ML-r2SCAN+rVV10 gives Fm-3m Na2Te(110) on Pm-3m BaSnO3(100) (remark: this method failed a lab check) an ideal work of separation of 0.9 J/m2.

ML-r2SCAN+rVV10 gives a defect chalcopyrite ZnAl2Se4(001)/rhombohedral CaCN2(01-12) junction (remark: this method failed a lab check) an ideal work of separation of 0.8 J/m2.

ML-r2SCAN+rVV10 gives a CsCl-type ThTe(110)/D022 NbGa3(101) junction (remark: this method failed a lab check) an ideal work of separation of 2.2 J/m2.

ML-r2SCAN+rVV10 gives Pm-3n Nb3Ge(100) on Fm-3m NaCl(100) (remark: this method failed a lab check) an ideal work of separation of 0.6 J/m2.

ML-r2SCAN+rVV10 gives a monoclinic ZnWO4(010)/cubic AlAs(110) junction (remark: this method failed a lab check) an ideal work of separation of 0.8 J/m2.

ML-r2SCAN+rVV10 predicts that an antifluorite Na2Te(111)/tetragonal SnO2(110) junction (remark: this method failed a lab check) has an ideal work of separation of 0.7 J/m2.

ML-r2SCAN+rVV10 gives a TiSi2(010) (Cmcm)/cubic ScPdSb(110) junction (remark: this method failed a lab check) an ideal work of separation of 2.2 J/m2.

ML-r2SCAN+rVV10 predicts that Pm-3m LaZn(111) on P63/m Si3N4(10-10) (remark: this method failed a lab check) has an ideal work of separation of 3.1 J/m2.

ML-r2SCAN+rVV10 predicts that a rhombohedral Sb(0001)/cubic PbSe(100) junction (remark: this method failed a lab check) has an ideal work of separation of 0.4 J/m2.

ML-r2SCAN+rVV10 predicts that a B2 TiTc(100)/cubic BaS(100) junction (remark: this method failed a lab check) has an ideal work of separation of 1.5 J/m2.

ML-r2SCAN+rVV10 gives P63/mmc Al5C3N(0001) on P-3m1 Ge2Sb2Te5(0001) (remark: this method failed a lab check) an ideal work of separation of 0.4 J/m2.

ML-r2SCAN+rVV10 predicts that a TiO2(100) (P42/mnm)/NaTaS3(11-20) (R3c) junction (remark: this method failed a lab check) has an ideal work of separation of 0.9 J/m2.

ML-r2SCAN+rVV10 predicts that Pm-3m Ba3SnO(100) on Im-3m K(110) (remark: this method failed a lab check) has an ideal work of separation of 0.6 J/m2.

ML-r2SCAN+rVV10 gives an orthorhombic CaH2(001)/cubic Si(111) junction (remark: this method failed a lab check) an ideal work of separation of 1.7 J/m2.

ML-r2SCAN+rVV10 gives Fm-3m NaCl(100) on C2/m Y2Si2O7(010) (remark: this method failed a lab check) an ideal work of separation of 0.8 J/m2.

ML-r2SCAN+rVV10 gives a rock-salt KF(100)/hexagonal LiPd(0001) junction (remark: this method failed a lab check) an ideal work of separation of 0.7 J/m2.

ML-r2SCAN+rVV10 gives a tetragonal TiSb2(101)/cubic SnTe(111) junction (remark: this method failed a lab check) an ideal work of separation of 0.7 J/m2.

ML-r2SCAN+rVV10 predicts that a perovskite LaLuO3(100)/cubic ScPdSb(110) junction (remark: this method failed a lab check) has an ideal work of separation of 1.8 J/m2.

ML-r2SCAN+rVV10 predicts that an orthorhombic AlGaN2(010) [wurtzite (10-10)]/monoclinic Cu2GeSe3(010) junction (remark: this method failed a lab check) has an ideal work of separation of 1.4 J/m2.

ML-r2SCAN+rVV10 predicts that an antifluorite Na2Te(110)/hexagonal Ru(10-10) junction (remark: this method failed a lab check) has an ideal work of separation of 1.6 J/m2.

ML-r2SCAN+rVV10 predicts that a hexagonal Ru(0001)/M'-GdTaO4(010) junction (remark: this method failed a lab check) has an ideal work of separation of 1.1 J/m2.

ML-r2SCAN+rVV10 predicts that Pm-3m ScAl3(100) on F-43m AlAs(100), fit 2 (remark: this method failed a lab check) has an ideal work of separation of 1.8 J/m2.

ML-r2SCAN+rVV10 gives a cubic ThN(100)/hexagonal Zr5Al3C(10-10) junction (remark: this method failed a lab check) an ideal work of separation of 2.2 J/m2.

ML-r2SCAN+rVV10 gives a hexagonal Hf(10-10)/PbFCl-type LaSF(001) junction, coincidence cell 2 (remark: this method failed a lab check) an ideal work of separation of 1.9 J/m2.

ML-r2SCAN+rVV10 gives a tetragonal TiAl3(101)/LuAsO4(100) (I-4) junction (remark: this method failed a lab check) an ideal work of separation of 2.3 J/m2.

ML-r2SCAN+rVV10 predicts that a cubic Li2Se(110)/cubic BaSnO3(100) junction (remark: this method failed a lab check) has an ideal work of separation of 1.2 J/m2.

ML-r2SCAN+rVV10 predicts that a trigonal Ti3O(0001)/tetragonal CuInS2(101) junction (remark: this method failed a lab check) has an ideal work of separation of 3.3 J/m2.

ML-r2SCAN+rVV10 gives an orthorhombic PtGe(001)/orthorhombic KNbO3(010) junction (remark: this method failed a lab check) an ideal work of separation of 0.9 J/m2.

ML-r2SCAN+rVV10 gives a cubic ScPt3(110)/monoclinic Nb2Se3(10-1) junction (remark: this method failed a lab check) an ideal work of separation of 1.7 J/m2.

ML-r2SCAN+rVV10 gives a CsCl-type PrHg(100)/tetragonal TmOI(001) junction (remark: this method failed a lab check) an ideal work of separation of 0.5 J/m2.

ML-r2SCAN+rVV10 predicts that a cubic TaC(100)/tetragonal AgAlSe2(103) junction (remark: this method failed a lab check) has an ideal work of separation of 1.0 J/m2.

ML-r2SCAN+rVV10 gives a cubic AlP(110)/cubic SiC2N4(110) junction, coincidence cell 2 (remark: this method failed a lab check) an ideal work of separation of 0.6 J/m2.